Estimates for ideal, clean interfaces

Fm-3m Pb(100) on P6422 TaSi2(10-10)
functional: surrogate r²SCAN+rVV10
work of interfacial separation: 1.77 J m⁻²